Surrogate-model predictions for known or invented materials (not calculations):

According to ML-r2SCAN, Ca12Y8Ag15Pt5 in #17 (remark: probably metallic, and in good metals electrons carry most of the heat) has a minimum lattice thermal conductivity of 0.470 W/(m K).
According to ML-r2SCAN, SmIr5 in #191 (remark: probably metallic, and in good metals electrons carry most of the heat) has a minimum lattice thermal conductivity of 0.782 W/(m K).
According to ML-r2SCAN, Nb4V7Ga4W in #139 (remark: probably metallic, and in good metals electrons carry most of the heat) has a minimum lattice thermal conductivity of 1.05 W/(m K).
At the ML-r2SCAN+rVV10 level, Sr9Ca3Br14Cl10 in #15 shows a minimum lattice thermal conductivity of 0.411 W/(m K).